These calculated values have been blurred a little, so none is exact

approximate r2SCAN gives the -5 state of the Sc_Hf–V_Hf complex in monoclinic HfO2 (remark: The guest and the vacancy have formal charges of one sign, so they may repel, and be kept together only by the definition) a migration barrier (along [0 0 1]) of 2.44 eV.
approximate HSE06 gives the Ti_Si-C_i pair in 4H-SiC a location of ε(-1/-2) above the valence band edge of 2.59 eV.